Machine-learning estimates, not calculations

formula  symmetry  case  theory  migration barrier [eV]
SiC  P63mc  Hf migration by the vacancy mechanism, 4H, on Si's site, paired with a vacancy of Si, charge 0  ML-estimated HSE06  5.87
Au  Fm-3m  O migration by the vacancy mechanism, fcc, on Au's site, paired with a vacancy of Au  ML-estimated r²SCAN  0.34
diamond-cubic carbon  Fd-3m  vacancy-mediated bromine diffusion on the carbon sublattice, 1- charge state  surrogate r²SCAN  8.94
polar orthorhombic hafnium oxide  Pca21  migration of the arsenic interstitial, neutral charge state  estimated HSE06  1.16
GaP  F-43m  Re migration by the vacancy mechanism, zinc-blende, on Ga's site, paired with a vacancy of Ga, charge +1  surrogate r²SCAN  2.5
bixbyite scandium oxide  Ia-3  migration of the copper interstitial, neutral charge state  estimated r²SCAN  0.75
orthorhombic yttrium fluoride  Pnma  vacancy-mediated tellurium diffusion on the fluorine sublattice, neutral charge state  estimated r²SCAN  1.77
wurtzite gallium nitride  P63mc  migration of the tungsten interstitial, 1+ charge state  estimated HSE06  1.74
ordered ferroelectric HZO  Pc  migration of the copper interstitial, 2+ charge state  estimated HSE06  1.75
GeO2  P42/mnm  Pt migration by the interstitial mechanism, rutile, charge +2  ML-r²SCAN  1.21
wurtzite zinc oxide  P63mc  vacancy-mediated lanthanum diffusion on the zinc sublattice, 1- charge state  ML-estimated HSE06  1.7
zinc-blende ZnTe  F-43m  migration of the platinum interstitial, 1+ charge state  ML-estimated r²SCAN  0.46
θ-alumina  C2/m  vacancy-mediated selenium diffusion on the oxygen sublattice, neutral charge state  estimated r²SCAN  4.26
bcc tungsten  Im-3m  vacancy-mediated germanium diffusion on the tungsten sublattice  estimated r²SCAN  2.19
rhombohedral lithium tantalate  R3c  migration of the manganese interstitial, 1+ charge state  surrogate r²SCAN  1.15
diamond-cubic silicon  Fd-3m  migration of the arsenic interstitial, 3+ charge state  ML-estimated HSE06  1.38